Surrogate-model predictions for possibly hypothetical materials (not calculations):

| crystal | system | functional | enthalpy of solution from the pure element [eV] |
|---|---|---|---|
| bcc calcium | dilute limit of Mn doping | ML-r²SCAN | 0.73 |
| Nb (niobium) | dilute limit of Te doping | ML-r²SCAN | -0.65 |